Machine-learning estimates, not calculations

[ML-estimated HSE06] o-HfO2 in Pca21, La-on-Hf substitution and substitutional Cd on the Hf site on neighbouring sites (remark: shallow levels aren't counted): energy of the -1/-3 transition above the valence band top = 1.56 eV
[ML-estimated HSE06] α-Al2O3, Y-on-Al substitution in the first coordination shell of Be occupying one Al site: binding energy for Be_Al(-1) + Y_Al(0) → Be_Al–Y_Al(-1) = 0.27 eV
[ML-estimated HSE06] zinc-blende SiC, carbon vacancy beside bismuth replacing a carbon atom: defect-pair binding energy for Bi_C(0) + v_C(0) → Bi_C–v_C(0) = 2.59 eV
[ML-estimated HSE06] w-AlN, 1NN complex of the N vacancy with one Fe atom in place of a host Al atom (remark: shallow levels aren't counted): CBM-referenced depth of ε(+1/0) = 3.43 eV